These calculated values have been blurred a little, so none is exact

Hf0.5Zr0.5O2 in hafnia's polar orthorhombic form, with Hf and Zr in alternate (001) planes, complex of a La atom occupying a Hf site and Mg replacing a Hf atom | approximate HSE06 (remark: the host may rearrange around Mg_Hf(+1); a lower state of Mg_Hf(+1) may be missing) | pair binding energy at total charge 0 1.64 eV
monoclinic HfO2, carbon at an oxygen site next to an extra, interstitial copper atom | approximate HSE06 (remark: a level of C_O–Cu_i may be missing) | binding energy (positive if they attract) (Fermi level at mid-gap) 1.62 eV
corundum (Al2O3), C on Al's site next to Ca on Al's site | approximate HSE06 | binding energy (positive if they attract) (C_Al(+1) + Ca_Al(0) → C_Al–Ca_Al(+1)) 1.17 eV
silicon, interstitial Cl and the As_Si substitutional defect side by side | approximate HSE06 | binding energy (positive if they attract) (between neutral defects) 1.43 eV
α-quartz SiO2, one O atom in an interstitial position paired with As occupying one Si site at nearest-neighbour distance | approximate HSE06 (remark: the host may rearrange around As_Si–O_i(-3); As_Si–O_i(-3) may not be converged) | binding energy (positive if they attract) (As_Si(-1) + O_i(-2) → As_Si–O_i(-3)) -0.9 eV